AlNb₈TaPa₁₁Er (space group Pma2, orthorhombic), neutral Pa vacancy (V_Pa), Pa-rich limit; ML-r²SCAN; defect formation energy: 2.04 eV
Al₂CaSiO₆ (space group P1, triclinic), neutral O vacancy (V_O), O-rich limit; ML-r²SCAN; defect formation energy: 6.23 eV
chromium ruthenium selenide (Cr₂RuSe₄) (space group P1̄, triclinic), neutral Se vacancy (V_Se), Se-rich limit; ML-r²SCAN; defect formation energy: 2.76 eV
hafnium tantalum nitride (HfTa₂N₂) (space group P6₃/mmc, hexagonal), neutral Hf vacancy (V_Hf), Hf-rich limit; ML-r²SCAN; defect formation energy: 3.18 eV
radium lanthanum hydride (Ra₃LaH₉) (space group P3̄m1, trigonal), neutral La vacancy (V_La), La-rich limit; ML-r²SCAN; defect formation energy: 5.16 eV
Co3NiSi4 (space group R3), neutral Ni vacancy, Ni-rich; ML-r²SCAN; defect formation energy: 1.36 eV
praseodymium zirconium nitride (PrZr₄N₅) (space group I4/m, tetragonal), neutral N vacancy (V_N), N-rich limit; ML-r²SCAN; defect formation energy: 3.55 eV
tin molybdenum platinum oxide (Sn₃MoPt₄O₁₆) (space group Pmn2₁, orthorhombic), neutral O vacancy (V_O), O-rich limit; ML-r²SCAN; defect formation energy: 2.81 eV
BiSbTe₂ (space group P3m1, trigonal), neutral Te vacancy (V_Te), Te-rich limit; ML-r²SCAN; defect formation energy: 1.53 eV
lithium tantalate (space group R3c, rhombohedral), neutral O vacancy (V_O), O-rich limit; ML-PBEsol; defect formation energy: 6.77 eV
Sr-La-Al-Cu compound Sr₄La₃Al₇Cu₈ (space group Fm3̄m, cubic), neutral La vacancy (V_La), La-rich limit; ML-r²SCAN; defect formation energy: 2.00 eV
NiHgLiK₃As₂Te₂ (space group P222₁, orthorhombic), neutral Te vacancy (V_Te), Te-rich limit; ML-r²SCAN; defect formation energy: 2.79 eV
gold titanium tantalum nitride (Au₂Ti₂Ta₂N₃) (space group R3̄m, rhombohedral), neutral N vacancy (V_N), N-rich limit; ML-r²SCAN; defect formation energy: 3.07 eV
yttrium arsenate (space group P2₁/c, monoclinic), neutral O vacancy (V_O), O-rich limit; ML-r²SCAN; defect formation energy: 2.43 eV
Al-Zn-Pd-Rh compound Al₁₂Zn₂PdRh₂ (space group P3̄1m, trigonal), neutral Zn vacancy (V_Zn), Zn-rich limit; ML-r²SCAN; defect formation energy: 0.69 eV
Cu-Mo-Bi compound Cu₂MoBi₄ (space group I4̄2m, tetragonal), neutral Cu vacancy (V_Cu), Cu-rich limit; ML-r²SCAN+rVV10; defect formation energy: 0.39 eV
La-Al-Sn compound La₂AlSn (space group R3̄m, rhombohedral), neutral Sn vacancy (V_Sn), Sn-rich limit; ML-r²SCAN; defect formation energy: 2.33 eV
Be₄ScC₂N (space group R3m, rhombohedral), neutral N vacancy (V_N), N-rich limit; ML-r²SCAN; defect formation energy: 4.68 eV
Ti3Sb4Te8Se2 (space group R-3m), neutral Te vacancy, Te-rich; ML-r²SCAN+rVV10; defect formation energy: 1.77 eV
Ta₆Hf₂HN₁₃ (space group Pc, monoclinic), neutral N vacancy (V_N), N-rich limit; ML-r²SCAN; defect formation energy: 0.86 eV
copper thiophosphate (space group P4̄3m, cubic), neutral Cu vacancy (V_Cu), Cu-rich limit; ML-r²SCAN; defect formation energy: 0.12 eV
platinum zinc germanide (PtZnGe) (space group P4/nmm, tetragonal), neutral Zn vacancy (V_Zn), Zn-rich limit; ML-r²SCAN; defect formation energy: 0.82 eV
MgMoB4 (space group P6/mmm), neutral Mo vacancy, Mo-rich; ML-r²SCAN; defect formation energy: 2.68 eV
Ca2AsF (space group R-3m), neutral F vacancy, F-rich; ML-r²SCAN; defect formation energy: 6.22 eV